Estimates for ideal, clean interfaces

| compound | theory | remark | work of separation [J/m^2] |
|---|---|---|---|
| Er₂O₂Se (0001) covered by CuPN₂ (110) | estimated r2SCAN+rVV10 | - | 1.6 |
| ThRh₃ (100) covered by WC (112̄0) | estimated r2SCAN+rVV10 | - | 5.1 |
| MgSe (100) covered by Ti₃SiC₂ (0001) | estimated r2SCAN+rVV10 | this method failed a lab check: work of separation | 2.1 |
| P21/m HfS3(001) on Fm-3m Rb2SnCl6(110) | estimated r2SCAN+rVV10 | - | 0.2 |
| AgInSe₂ (101) covered by ScAuSn (110) | estimated r2SCAN+rVV10 | - | 1.3 |
| Pd (111) covered by NiSi₂ (110) | estimated r2SCAN+rVV10 | - | 4.2 |
| Cu (111) bonded to ZrSi (111) | estimated r2SCAN+rVV10 | this method has passed no lab check, and failed one on pairs that react | 2.8 |
| P6/mmm ThNi2(0001) on P63mc CdS(0001)A | estimated r2SCAN+rVV10 | this method failed a lab check: work of separation | 2.1 |
| CoSi₂ (111) covered by PtGe₂ (101) | estimated r2SCAN+rVV10 | - | 2.4 |
| Ga₂AsP (001) [zincblende (100)] covered by Ba₂ZnO₃ (001) | estimated r2SCAN+rVV10 | - | 1.1 |
| Sc₂C (101̄0) covered by SrTl (110) | estimated r2SCAN+rVV10 | - | 1.6 |
| TiSb₂ (110) covered by Au (110) | estimated r2SCAN+rVV10 | - | 2.2 |
| P63/mmc Cd(10-10) on F-43m AlAs(110) | estimated r2SCAN+rVV10 | this method failed a lab check: work of separation | 0.9 |
| BiCuS₂ (100) covered by La₂BiO₂ (101) | estimated r2SCAN+rVV10 | this method failed a lab check: work of separation | 1 |
| Ti₆Ge₅ (010) covered by Hf₃Ge (110) | estimated r2SCAN+rVV10 | - | 4 |
| SnSe (100) [Pnma] covered by Zr₃O (112̄3) | estimated r2SCAN+rVV10 | this method failed a lab check: work of separation | 2.2 |
| AlP (110) covered by LaS (100) | estimated r2SCAN+rVV10 | this method failed a lab check: work of separation | 0.9 |
| Be (0001) bonded to zinc blende-type BN (110) | estimated r2SCAN+rVV10 | this method failed its lab check | 1.5 |
| YGa₂ (0001) covered by CuAu (101) | estimated r2SCAN+rVV10 | - | 2.9 |
| Pt₂Ge₃ (100) covered by ScSb (100) | estimated r2SCAN+rVV10 | - | 1.9 |
| SrTiO₃ (100) covered by ScPtSb (100) | estimated r2SCAN+rVV10 | - | 1.1 |
| V (110) bonded to Ti-terminated Ti₂AlN (0001) | estimated r2SCAN+rVV10 | this method has passed no lab check, and failed one on pairs that react | 5.1 |
| BiOBr (001) covered by Mo₂N (001) | estimated r2SCAN+rVV10 | this method failed a lab check: work of separation | 0.8 |
| cubic La (100) covered by LiTl (110) | estimated r2SCAN+rVV10 | - | 1.5 |